These calculated values have been blurred a little, so none is exact

1. monoclinic HfO2, F_O-N_i pair: approximate HSE06 (remark: F_O–N_i can rearrange into a lower defect) ε(+2/0) − E_V 1.89 eV